Calculated results with some random noise added

approximate HSE06 predicts that C on Si's site next to Ga on Si's site in quartz (SiO2) [P3221] has a E(0/-1) − E_VBM of 1.85 eV.
approximate HSE06 gives scandium on the hafnium site next to zirconium at a hafnium site in monoclinic HfO2 a ε(0/-1) measured down from the conduction band edge of 5.34 eV.